{"formula": "MgNiSn2As4", "sg": "I-4", "xc": "ML-r2SCAN+rVV10", "estimated band gap [eV]": 0.00}
{"formula": "tetragonal GaPdRh₂", "sg": "P4/mmm", "xc": "ML-r2SCAN", "estimated band gap [eV]": 0.00}